# Values estimated by a neural network for real and hypothetical materials (not first-principles results)

AuNbRu2 (P4/mmm, tetragonal) / ML-r²SCAN / predicted band gap 0.0 eV
AsN2SeSn4 (P21, monoclinic) / ML-r2SCAN+rVV10 / predicted band gap 0.0 eV
Ca3As2Pb3C6O21 (Cc) / ML-r2SCAN+U / predicted band gap 4.4 eV
Ca2O8Ti3 (Pmmn, orthorhombic) / ML-r²SCAN / predicted band gap 3.2 eV
Co3Fe2RuSb12 (Pmmm, orthorhombic) / ML-r²SCAN / predicted band gap 0.0 eV
CdCuNi6Zn8 (I-42m, tetragonal) / ML-r2SCAN+rVV10 / predicted band gap 0.0 eV
AlLu2Pt (Fm-3m, cubic) / ML-r²SCAN / predicted band gap 0.0 eV
CaN2O2Zr2 (Cmc21, orthorhombic) / ML-r²SCAN / predicted band gap 2.1 eV
LuFe2PtC (Cmcm) / ML-r²SCAN / predicted band gap 0.0 eV
Pt3ZnZr3 (Cmcm, orthorhombic) / ML-r²SCAN / predicted band gap 0.0 eV
BiSc8Te4 (I4/m, tetragonal) / ML-r²SCAN / predicted band gap 0.0 eV
GaMn6Si5Zr (P-6m2, hexagonal) / ML-r²SCAN / predicted band gap 0.0 eV